Machine-learning estimates, not calculations

| Crystal | Functional | Remark | Work of separation (WoS) [J m⁻²] |
|---|---|---|---|
| cubic Cu3VS4(110) covered by titanium disilicide (021) (Cmcm) | surrogate r2SCAN+rVV10 | this method failed a lab check: work of separation | 1.24 |
| P63/mmc AuSn(10-11) on Fm-3m LaS(100) | surrogate r2SCAN+rVV10 | - | 1.47 |
| P6/mmm LaZn5(10-10) on P63/mmc PtSb(10-10) | surrogate r2SCAN+rVV10 | - | 2.54 |
| β-NaN3(01-12) covered by hexagonal thulium(10-10) | surrogate r2SCAN+rVV10 | this method failed a lab check: work of separation | 1.33 |
| B2 TiRe(110) covered by bcc tantalum(110) | surrogate r2SCAN+rVV10 | - | 5.33 |
| cubic silver bromide (100) covered by tetragonal zinc gallium telluride (100) | surrogate r2SCAN+rVV10 | - | 0.35 |
| tetragonal PaAs2(001) covered by hexagonal nickel antimonide (0001) | surrogate r2SCAN+rVV10 | - | 2.26 |
| P-6m2 MoP(0001) on R-3 BiI3(01-12) | surrogate r2SCAN+rVV10 | this method failed a lab check: work of separation | 2.06 |